Estimated by a model fitted to DFT

β-Si3N4, substitutional Re on the Si site paired with La occupying one Si site at nearest-neighbour distance / surrogate HSE06 (remark: shallow levels aren't counted) / energy of the -2/-3 transition above the valence band top: 5.59 eV
alpha-quartz SiO2 (P3221), 1NN complex of one N atom in place of a host O atom with interstitial C / ML-estimated HSE06 (remark: shallow levels aren't counted) / +1/0 charge-state transition energy above the VBM: 4.37 eV
α-Al2O3, nearest-neighbour configuration of an empty O lattice site and the Ba-on-Al substitution / ML-HSE06 (remark: shallow levels aren't counted) / transition level for +3/+2 relative to the VBM: 0.19 eV
zinc-blende GaAs, Se on As's site next to Y on Ga's site / ML-predicted HSE06 / binding energy (attraction positive) for Se_As(+1) + Y_Ga(0) → Se_As–Y_Ga(+1): 0.21 eV